Formula	Functional	Remark	Electron barrier [eV]
ZrSiSe contact to BiOBr monolayer	ML-r2SCAN+rVV10 with HSE06 band edges	this method failed a lab check	0.1